Machine-learning estimates, not calculations

## monoclinic SrNb2O6(010) on a SiC(110) [F-43m] substrate
ML-r2SCAN+rVV10 results
work of separation: 1.91 J/m²

## P63/mmc Mg(0001) on F-43m AlP(110)
ML-r2SCAN+rVV10 results
remark: this method failed a lab check: work of separation
work of separation: 1.09 J/m²

## hexagonal Hf(0001) on a B2 HoHg(111) substrate
ML-r2SCAN+rVV10 results
work of separation: 2.81 J/m²

## cubic LaRh2(110) on a cubic Laves phase LuIr2(110) substrate
ML-r2SCAN+rVV10 results
work of separation: 4.68 J/m²

## Pm-3m Sc3InN(100) on P21/m Ta2Se3(10-1)
ML-r2SCAN+rVV10 results
work of separation: 1.45 J/m²

## P4/mmm NbRu(101) on Fm-3m TbTe(100)
ML-r2SCAN+rVV10 results
work of separation: 2.11 J/m²

## hexagonal Hf(0001) on a NaCl-type ErAs(100) substrate
ML-r2SCAN+rVV10 results
work of separation: 2.45 J/m²

## face-centered cubic Au(110) on a hexagonal YSi2(10-11) substrate
ML-r2SCAN+rVV10 results
work of separation: 2.24 J/m²

## cubic CoSi(100) on an ε-Cu15Si4(100) substrate
ML-r2SCAN+rVV10 results
work of separation: 2.99 J/m²

## cubic ScSb(100) on a tetragonal InGaP2(001) [zincblende (100)] substrate
ML-r2SCAN+rVV10 results
remark: this method failed a lab check: work of separation
work of separation: 1.27 J/m²

## P63/mmc Ta2GaC(0001) on R-3m B6As(01-12)
ML-r2SCAN+rVV10 results
remark: this method failed a lab check: work of separation
work of separation: 4.51 J/m²

## α-Al(110) on a β-BaCu4S3(011) substrate
ML-r2SCAN+rVV10 results
remark: this method failed a lab check: work of separation
work of separation: 1.31 J/m²

## orthorhombic CoAsS(100) on a TiO2(112) [I41/amd] substrate
ML-r2SCAN+rVV10 results
work of separation: 1.46 J/m²

## B2 TmTl(110) on a tetragonal Cu2HgGeS4(001) substrate
ML-r2SCAN+rVV10 results
remark: this method failed a lab check: work of separation
work of separation: 2.08 J/m²

## tetragonal Mo5Si3(101) on a hexagonal BaAg5(11-21) substrate
ML-r2SCAN+rVV10 results
work of separation: 2.54 J/m²

## cubic MgTe2(110) on a B1 KI(110) substrate
ML-r2SCAN+rVV10 results
work of separation: 0.49 J/m²